Ga7Zn3 in C2/m; ML-r²SCAN; cell volume per atom: 17 Å³/atom
WFeSrBaO6 in C2, #5; ML-r2SCAN+U; cell volume per atom: 13 Å³/atom
AgPdMg2 in P4/mmm, #123; ML-r²SCAN; cell volume per atom: 17 Å³/atom
Ir2Bi3Fe4Ca2Sr3 in Cmcm, #63; ML-r2SCAN+rVV10; cell volume per atom: 25 Å³/atom
KAgMoO4 in Imma; ML-HSE06; cell volume per atom: 17 Å³/atom
Rh10VNb8Hf in P4/mmm, #123; ML-r²SCAN; cell volume per atom: 16 Å³/atom
Ba2Mg4AlGa3 in P-4m2; ML-r²SCAN; cell volume per atom: 26 Å³/atom
AlVAs2 in Pnma, #62; ML-r2SCAN+rVV10; cell volume per atom: 18 Å³/atom
Pd16Ga4NbSc5Zr2 in Pm, #6; ML-r²SCAN; cell volume per atom: 16 Å³/atom
Li2KBO3 in Pnma, #62; ML-r2SCAN+rVV10; cell volume per atom: 11 Å³/atom
CrNbTi4C4 in P-3m1, #164; ML-r²SCAN; cell volume per atom: 12 Å³/atom
Al3AsSe2S in Cm; ML-r2SCAN+rVV10; cell volume per atom: 23 Å³/atom
BaMg3Ni4S8O32 in C2, #5; ML-HSEsol; cell volume per atom: 12 Å³/atom
BiAu15Zr24 in Imm2, #44; ML-r²SCAN; cell volume per atom: 21 Å³/atom
TaIrBe in Pnma; ML-r²SCAN; cell volume per atom: 13 Å³/atom
InAg3Sn2 in C2/m; ML-r²SCAN; cell volume per atom: 22 Å³/atom